Approximate values: calculated results with some random noise added.

Using approximate DFT (r2SCAN), we find that the intergranular segregation free energy for Rh alloyed with Mn (T = 550 K) is -0.01 eV.
Within approximate DFT (r2SCAN), the intergranular segregation free energy for Ta alloyed with N (T = 600 K) comes to about -0.8 eV.
With the approximate DFT (r2SCAN) functional, the intergranular segregation free energy for Rh alloyed with Au (T = 600 K) works out to about -0.39 eV.
Approximate DFT (r2SCAN) intergranular segregation free energy for W alloyed with Ti (T = 800 K): about -0.2 eV.
Our approximate DFT (r2SCAN) estimate of the intergranular segregation free energy for I solute in hcp Co at 700 K is -0.7 eV.
Next is Co in Cu at 550 K, where approximate DFT (r2SCAN) puts the intergranular segregation free energy at about 0.1 eV.
Next is Ni alloyed with In (T = 550 K), where approximate DFT (r2SCAN) puts the intergranular segregation free energy at -0.85 eV.
In this work, the intergranular segregation free energy for Ge solute in hcp Co at 550 K at the approximate DFT (r2SCAN) level is -0.34 eV.
Method: approximate DFT (r2SCAN); property: intergranular segregation free energy; structure: Ta alloyed with In (T = 450 K); value: -0.6 eV.
The intergranular segregation free energy obtained with approximate DFT (r2SCAN) for Ni alloyed with Na (T = 700 K) is -0.93 eV.
Evaluating the intergranular segregation free energy for Mo alloyed with Co (T = 700 K) with approximate DFT (r2SCAN) gives -0.8 eV.
For the intergranular segregation free energy of Rh in hcp Co at 600 K, approximate DFT (r2SCAN) yields about -0.02 eV.
Note on Ir alloyed with Br (T = 400 K): intergranular segregation free energy with approximate DFT (r2SCAN) is -1.69 eV.
The entry for Ta alloyed with Mn (T = 400 K) records the approximate DFT (r2SCAN) intergranular segregation free energy as -0.51 eV.
The predicted intergranular segregation free energy for Ru alloyed with Cu (T = 700 K), using approximate DFT (r2SCAN), is -0.48 eV.
